# Values estimated by a neural network for possibly hypothetical materials (not calculations)

| formula | symmetry | case | method | result |
|---|---|---|---|---|
| CoZnSb | F-43m | (210) surface | an ML model of the study of adsorption in HSE06+D4 (starting from r²SCAN's structures) | ΔE_ads of H (HSE06-D4) -0.59 eV |
| rhombohedral LuScAs2(10-17) | R-3m | - | an ML model of the study of adsorption in HSE06 (starting from r²SCAN+rVV10's structures) | HSE06 adsorption energy of H 0.28 eV |
| cubic Hf4FeN3(100) | Pm-3m | - | an ML model of the study of adsorption in HSE06+D4 (starting from r²SCAN's structures) | ΔE_ads of O (HSE06-D4) -2.10 eV |
| tetragonal HfBN(001) | P4/nmm | - | an ML model of the study of adsorption in HSE06+D4 (starting from r²SCAN's structures) | HSE06-D4 adsorption energy of OH -1.18 eV |
| monoclinic BeSc4Se7(120) | P2_1/c | - | ML-RPBE | *CO adsorption energy ΔE from RPBE -0.57 eV |
| rhombohedral ordered RuFe2Ge0.75Si0.25(20-25) | R-3m | - | ML-DFT-r2SCAN | CO adsorption energy using the regularized-restored SCAN (r²SCAN) functional -2.16 eV |
| tetragonal Sc5ZrSe4(001) | I4/m | - | ML-RPBE | nitrogen adsorption energy calculated with the RPBE functional -2.33 eV |
| hexagonal Nb3CN2(10-11) | P-62m | - | an ML model of the study of adsorption in HSE06+D4 (starting from r²SCAN's structures) | HSE06-D4 adsorption energy of CH3 -0.57 eV |
| orthorhombic SrY5Ni(130) | Cmcm | - | ML-BEEF-vdW, on RPBE's structures | BEEF-vdW oxygen adsorption energy E_ads -3.61 eV |
| triclinic Ni2GaSeS2(001) | P1 | - | an ML model of the study of adsorption in HSE06 (starting from r²SCAN's structures) | adsorption energy E_ads of NH3 calculated with the HSE06 hybrid functional -0.97 eV |
| orthorhombic Y2Al4Ga3(010) | Cmce | - | ML-DFT-r2SCAN | OH adsorption energy using the regularized-restored SCAN (r²SCAN) functional -1.66 eV |
| Zr3Co2 | C2/m | (110) surface | an ML model of the study of adsorption in HSE06+D4 (starting from r²SCAN's structures) | ΔE_ads of F (HSE06-D4) -2.79 eV |
| tetragonal Hf4BN3(112) | I4/mmm | - | an ML model of the study of adsorption in HSE06 (starting from r²SCAN's structures) | HSE06 adsorption energy of O -1.68 eV |
| monoclinic Fe3Zn2Al(100) | C2/m | - | ML-RPBE | *HCOO adsorption energy ΔE from RPBE -1.50 eV |
| hexagonal Zr3Ti2Fe3(10-11) | P6_3/mcm | - | an ML model of the study of adsorption in HSE06+D4 (starting from r²SCAN's structures) | ΔE_ads of N (HSE06-D4) -3.07 eV |
| monoclinic LaRh3As2(31-2) | C2/m | - | ML-RPBE | chlorine adsorption energy calculated with the RPBE functional -1.50 eV |
| Ru5As2Se4 | R-3m | (0001) surface | ML-DFT-r2SCAN | H2O adsorption energy using the regularized-restored SCAN (r²SCAN) functional -0.27 eV |
| cubic CrN(100) | Fm-3m | - | an ML model of the study of adsorption in HSE06+D4 (starting from r²SCAN's structures) | HSE06-D4 adsorption energy of H2O -0.60 eV |
| NiMgSb | F-43m | (111) surface | ML-RPBE | *HCOO adsorption energy ΔE from RPBE -2.20 eV |
| ScPdZn4 | F-43m | (310) surface | ML-DFT-r2SCAN | NH3 adsorption energy using the regularized-restored SCAN (r²SCAN) functional -1.08 eV |
| hexagonal Nb4MoS8(0001) | P6_3/mmc | - | ML-RPBE | oxygen adsorption energy calculated with the RPBE functional -0.61 eV |
| Pm | Fm-3m | (111) surface | ML-RPBE | *OH adsorption energy ΔE from RPBE -2.14 eV |
| cubic double perovskite Sr2ZnWO6(111) | - | - | ML-RPBE | nitrogen adsorption energy calculated with the RPBE functional 2.20 eV |
| rhombohedral CoPaC2(10-14) | R-3m | - | ML-BEEF-vdW, on RPBE's structures | BEEF-vdW nitrogen adsorption energy E_ads -0.97 eV |